Neural-network predictions for possibly hypothetical materials (not first-principles results):

Task: estimate the ML-HSEsol result for orthorhombic ordered AgBTe1.5S0.5 [Pmn2_1].
Answer: static dielectric constant 9.9

Q: What does ML-r2SCAN+rVV10 give for tetragonal Cd3Ca2Sr3Ba2F20 [I-42m]?
A: The static dielectric constant is 10.2.

Q: What does ML-r2SCAN meta-GGA give for Rb2BeF4 [Pnma]?
A: The static dielectric constant is 6.14.

Task: estimate the ML-r2SCAN meta-GGA result for Ba2PbUO6 [R-3].
Answer: static dielectric constant 34.1